Estimates, from a fitted model

# ML-estimated bulk modulus K [GPa]; ML-estimated linear thermal expansion coefficient [ppm/°C]; ML-estimated thermal conductivity k [W/(m K)]; ML-estimated Debye temperature [K]; ML-estimated volume per atom [Å³ per atom]
CuNbPTi is 171 10.0 17 439 14.37
Ca₅Si₄ is 53 14.6 2.3 403 25.5
Eu₂MnSb₂ is 37.4 15.4 1.6 196 31.2
ZrIO₄ is 67 10.7 2.4 310 14.84
Cd₀.₃₉Fe₀.₆₁Se is 45.5 9.1 2.0 200 23.0
Zr₀.₂Hf₀.₈N₀.₉₈ is 252 7.8 57 448 11.67
Sr0.043Co0.817S is 92 11.8 4.4 403 15.40
Ca₂.₉₉Mg₀.₀₁Fe₁.₉₅Al₀.₀₅Si₃O₁₂ is 156 6.8 7.4 726 10.95
Ca₂Ti₃S₈ is 57 15.4 1.3 353 20.5
Ho₀.₀₆Gd₀.₉₄Pd₃B₀.₄₄ is 147 11.9 17 255 16.02
Fe(AlH₄)₂ is 53 16.9 3.7 615 8.01
Sr₂Mn₃P₂O₂ is 70 15.0 2.9 309 16.73
ZrBr₄ is 10.6 29.2 0.9 127 33.3
Fe₄O₉Ru₂ is 211 8.7 7.7 517 10.26
CeSn is 58 14.0 5.2 210 30.5
H₂GeO is 14.7 21.2 3.9 259 12.43
FeP₂S₄ is 30.3 13.7 3.5 279 19.85
Nb₃AsO₉ is 102 7.8 1.8 437 12.70
Fe1.47Ni1.53P is 182 13.3 6.2 408 11.27
Cd₂Sn is 45.9 21.5 38 176 25.5
Zn₃Se₂ is 56 15.0 1.7 251 21.3
Na₅BiRhO₇ is 67 20.7 2.1 363 12.33
Sr₀.₈₂Fe₀.₁₈O is 101 12.3 2.3 388 15.95
KTa(GeO₃)₂ (C2/c) is 71 8.4 2.4 350 14.75
AgCoTe₂ is 68 15.0 12 199 21.6
Ta₀.₆₄W₀.₃₆ is 235 6.1 53 290 17.20
As₀.₀₈P₀.₉₂ is 26.3 10.0 9 305 20.2
YbNi₃C (Pm3̄m) is 166 10.8 13 279 11.87
Ta₅C₆ is 326 6.0 38 587 10.97
CoIn₂Se₄ is 36.7 10.3 2.2 194 25.9
W₆I₂O₁₁ is 94 7.3 7.2 259 14.84
Rb₂GeH₆ is 12.5 31.9 1.4 224 16.19